LiNiO$_{6}$Te$_{2}$ (#65) by ML-r²SCAN+U => shear modulus 42.8 GPa
amorphous In$_{2}$O$_{3}$-B$_{2}$O$_{3}$-ZnO-Ga$_{2}$O$_{3}$ (35.8 mol% In$_{2}$O$_{3}$, 23.6 mol% B$_{2}$O$_{3}$ and 3.3 mol% Ga$_{2}$O$_{3}$, balance ZnO) by ML-r²SCAN+rVV10 (remark: a learned potential made the glass) => Young's modulus 92 GPa
Sr2AuN (Cmcm), Au and Sr on each other's sites, charge: 0 by ML-DFT-r2SCAN => energy to exchange two nearby atoms 2.78 eV
amorphous SiO$_{2}$/HfO$_{2}$ with a dipole layer of Pm oxide (10.9×10¹⁴ cations/cm²) by ML-DFT-r2SCAN (remark: a learned potential made the glass; this method failed a lab check; the HfO2 is largely crystalline) => threshold shift -0.546 V
K2NbCl6 (P4/mnc) by ML-DFT-HSE06 => electronic permittivity 3.11
amorphous SnO$_{2}$-In$_{2}$O$_{3}$-WO$_{3}$ (15.7 mol% WO$_{3}$ and 12.4 mol% In$_{2}$O$_{3}$, balance SnO$_{2}$) by ML-DFT-r2SCAN (remark: a learned potential made the glass) => static dielectric constant 15.0
Ag6ZnSi (P-6m2), (0001) surface by ML-DFT-r2SCAN => work function 4.50 eV
amorphous Ni71Nb21Al8 by ML-DFT-r2SCAN (remark: a learned potential made the glass; the modulus is about 15% above a fully relaxed glass's) => Young's modulus 137 GPa